Neural-network predictions for real and hypothetical materials:

1. TiO2 in I41/amd, Cl on O's site: ML-r2SCAN with HSE06 band edges (remark: further charges may be stable) Ec − ε(0/1+) 0.00 eV
2. gamma-GeSe4Sr2, point defect Sb_Ge: ML-HSE06 (remark: further charges may be stable) Ec − ε(0/1+) 0.86 eV
3. hexagonal Mg3SSe2 in P63/mmc, No. 194, point defect Mg_i: ML-DD-RSH-CAM (remark: further charges may be stable) Ec − ε(0/1+) 0.21 eV
4. Ba2MgMoO6 in Fm-3m, N on O's site: ML-HSE06 (remark: further charges may be stable) Ec − ε(0/1+) 2.05 eV